# Surrogate-model predictions (not calculations)

| formula | symmetry | method | estimated band gap [eV] |
|---|---|---|---|
| K3V5O14 | P31m | ML-DD-RSH-CAM | 4.89 |